ML estimates (not calculations):

## tetragonal ZrO₂ (001) covered by monoclinic CoGe (100), fit 4
ML-r2SCAN+rVV10 with HSE06 band edges results
remark: this method failed a lab check
n-type Schottky barrier height: 1.32 eV

## hexagonal AlN (101̄0) covered by orthorhombic HfSi (001)
ML-r2SCAN+rVV10 with HSE06 band edges results
remark: this method failed a lab check
n-type Schottky barrier height: 2.54 eV

## rhombohedral Ca₂Pt₃O₈ (0001) covered by hexagonal Ti₂InN (0001)
ML-r2SCAN+rVV10 with HSE06 band edges results
remark: this method failed a lab check
n-type Schottky barrier height: 1.36 eV

## orthorhombic Sn₂S₃ (001) covered by cubic Nb (100)
ML-r2SCAN+rVV10 with HSE06 band edges results
remark: this method failed a lab check
n-type Schottky barrier height: 0.54 eV

## tetragonal Ba₄Sb₂O (001) covered by hexagonal SrPd₅ (101̄0)
ML-r2SCAN+rVV10 with HSE06 band edges results
remark: this method failed a lab check
n-type Schottky barrier height: 0.57 eV

## cubic CdTe (110) covered by tetragonal Pd₄Se (001)
ML-r2SCAN+rVV10 with HSE06 band edges results
remark: this method failed a lab check
n-type Schottky barrier height: 0.34 eV

## monoclinic ScAl₃N₄ (010) [wurtzite (11-20)] covered by hexagonal Ti₅Si₃ (101̄0)
ML-r2SCAN+rVV10 with HSE06 band edges results
remark: this method failed a lab check
n-type Schottky barrier height: 1.88 eV

## Cmcm CaAg(010) on Pmc21 InGaN2(110) [wurtzite (10-10)]
ML-r2SCAN+rVV10 with HSE06 band edges results
remark: this method failed a lab check
n-type Schottky barrier height: -0.03 eV

## orthorhombic Ag₂SO₄ (001) covered by orthorhombic FeAl₆ (100)
ML-r2SCAN+rVV10 with HSE06 band edges results
remark: this method failed a lab check
n-type Schottky barrier height: 0.77 eV

## cubic AlSb (110) covered by cubic Cu (100)
ML-r2SCAN+rVV10 with HSE06 band edges results
remark: this method failed a lab check
n-type Schottky barrier height: 0.92 eV

## orthorhombic Ag₂BaSnS₄ (100) covered by cubic MgCu₂ (110)
ML-r2SCAN+rVV10 with HSE06 band edges results
remark: this method failed a lab check
n-type Schottky barrier height: 0.92 eV

## orthorhombic GdScO₃ (001) covered by cubic Pd (110)
ML-r2SCAN+rVV10 with HSE06 band edges results
remark: this method failed a lab check; 4f levels left out
n-type Schottky barrier height: 3.99 eV